Estimated by a model fitted to DFT

monoclinic HfO2, nearest-neighbour configuration of Se substituting for O and N at an interstitial site
functional: ML-predicted HSE06
remark: shallow levels aren't counted
E(+8/+6) − E_VBM: 0.39 eV